All results below come from a machine-learned surrogate that estimates what the named method would give; none is a calculation or measurement. Some random noise has been added.

Using ML-estimated HSE06, we find that the pair binding energy (energy of the isolated neutral defects minus that of the neutral pair) for a single Sr atom replacing Ge immediately neighbouring substitutional Al on the Ge site in Ge (Fd-3m) is 0.6 eV.
Note that the ML-estimated HSE06 association energy (energy released on pairing, with all species neutral) for a substitutional Ag atom directly beside the F interstitial in germanium is about 1.09 eV.
The ML-estimated HSE06 total binding energy (neutral cluster relative to all its separate neutral parts, positive if bound) for the B3SnV complex in silicon is 2.8 eV.
We consider germanium containing an interstitial Na atom and the Fe_i defect as nearest neighbours, for which the ML-estimated HSE06 neutral complex binding energy is 1.1 eV.
With ML-estimated HSE06, the neutral-pair binding energy (positive when the pair is more stable than its separate neutral parts) for silicon with one O atom in place of a host Si atom sitting right next to a single Mo interstitial is 1.9 eV.
Our ML-estimated HSE06 estimate of the pair binding energy (energy of the isolated neutral defects minus that of the neutral pair) for Si (Fd-3m) containing Zr at an interstitial site and the vanadium-on-Si substitution as nearest neighbours is about 1.6 eV.
The ML-estimated HSE06 number for the binding energy (drop in energy from two distant neutral defects to one neutral pair) of the B-on-Ge substitution and substitutional Ag on neighbouring sites in Ge (Fd-3m) is about 0.1 eV.
The ML-estimated HSE06 prediction for the pair binding energy (energy of the isolated neutral defects minus that of the neutral pair) of one C atom in an interstitial position and the Cu_Ge substitutional defect on neighbouring sites in SiGe, ordered as zinc blende (the real alloy is random) is 1.7 eV.
Checked the ML-estimated HSE06 pair binding energy (energy of the isolated neutral defects minus that of the neutral pair) for the In_Ge substitutional defect and the Sb_Ge substitutional defect side by side in SiGe, ordered as zinc blende (the real alloy is random) and got 1.4 eV.
The binding energy that ML-estimated HSE06 assigns to one Se atom in place of a host Ge atom and Sb occupying one Ge site side by side in SiGe, ordered as zinc blende (the real alloy is random) (remark: all defects neutral) is 0.2 eV.
For an extra Hf atom between lattice sites adjacent to Y occupying one Ge site in germanium, the binding energy (separated minus paired, all defects neutral) at the ML-estimated HSE06 level of theory is 2.75 eV.
In this work, the trap binding energy (last interstitial only, all species neutral, positive if trapped) for the Sc_i defect added to the Se2V cluster in silicon at the ML-estimated HSE06 level is about 2.2 eV.
